ML estimates for possibly hypothetical materials:

Task: estimate the ML-r2SCAN+rVV10 result for Cs<sub>2</sub>AuBi<sub>2</sub> in No. 63.
Answer: band gap pressure coefficient -41 meV/GPa

Q: What does ML-DFT (r2SCAN) give for Sr<sub>3</sub>Ir<sub>2</sub>O<sub>6</sub> in No. 2?
A: The band gap pressure coefficient is 9 meV/GPa.

Task: estimate the ML-DFT (r2SCAN) result for HgSbO<sub>3</sub>(SeO<sub>3</sub>) in No. 2.
Answer: band gap pressure coefficient 25 meV/GPa

Q: What does ML-DFT (r2SCAN) give for Sn6(Te2O6)(TeO3)2Br4 in P3121?
A: The band gap pressure coefficient is -113 meV/GPa.

Task: estimate the ML-DFT (r2SCAN) result for SrLaAgSeS<sub>2</sub> in No. 63.
Answer: band gap pressure coefficient 9 meV/GPa

Task: estimate the ML-DFT (r2SCAN) result for AcSeCl in P1.
Answer: band gap pressure coefficient -48 meV/GPa

Q: What does ML-DFT (r2SCAN) give for DyP<sub>5</sub> in No. 11 (remark: 4f levels left out)?
A: The band gap pressure coefficient is -20 meV/GPa.

Task: estimate the ML-DFT (r2SCAN) result for Ba2LaPaO6 in P21/c.
Answer: band gap pressure coefficient 9 meV/GPa

Q: What does ML-r2SCAN+U give for MnSnVO<sub>6</sub> in No. 163?
A: The band gap pressure coefficient is -13 meV/GPa.

Task: estimate the ML-r2SCAN+rVV10 result for Li<sub>2</sub>Ge<sub>2</sub>Te<sub>3</sub>Se<sub>2</sub> in No. 65.
Answer: band gap pressure coefficient -94 meV/GPa

Q: What does ML-r2SCAN+rVV10 give for C<sub>10</sub>Li<sub>18</sub>CoF<sub>2</sub>O<sub>8</sub> in No. 14?
A: The band gap pressure coefficient is -9 meV/GPa.

Task: estimate the ML-r2SCAN+U result for Ti<sub>4</sub>CoPtN<sub>6</sub>O<sub>24</sub> in No. 167.
Answer: band gap pressure coefficient 2 meV/GPa

Q: What does ML-r2SCAN+rVV10 give for Cl<sub>16</sub>H<sub>10</sub>CdN<sub>6</sub>S<sub>2</sub> in No. 2?
A: The band gap pressure coefficient is -51 meV/GPa.

Q: What does ML-DFT (r2SCAN) give for BaLuMgRuO<sub>6</sub> in No. 82?
A: The band gap pressure coefficient is -6 meV/GPa.

Q: What does ML-r2SCAN+U give for CaCo<sub>2</sub>(PO<sub>4</sub>)<sub>2</sub> in No. 87?
A: The band gap pressure coefficient is -10 meV/GPa.

Task: estimate the ML-r2SCAN+U result for Sr<sub>3</sub>CoMnO<sub>6</sub> in No. 2.
Answer: band gap pressure coefficient 9 meV/GPa

Task: estimate the ML-r2SCAN+U result for CaFeMoO<sub>6</sub> in No. 5.
Answer: band gap pressure coefficient -5 meV/GPa

Q: What does ML-r2SCAN+U give for K7Fe3O8 in P-1?
A: The band gap pressure coefficient is 53 meV/GPa.

Q: What does ML-DFT (r2SCAN) give for Sr<sub>3</sub>BCNBr<sub>2</sub> in No. 1?
A: The band gap pressure coefficient is 5 meV/GPa.

Task: estimate the ML-r2SCAN+rVV10 result for AgBiSnS<sub>3</sub> in No. 11.
Answer: band gap pressure coefficient -16 meV/GPa

Task: estimate the ML-DFT (r2SCAN) result for BeGaON in No. 29.
Answer: band gap pressure coefficient 32 meV/GPa

Q: What does ML-r2SCAN+rVV10 give for CaY<sub>2</sub>O<sub>4</sub> in No. 166?
A: The band gap pressure coefficient is -3 meV/GPa.

Task: estimate the ML-r2SCAN+U result for Co2HfSnO6 in R3.
Answer: band gap pressure coefficient 13 meV/GPa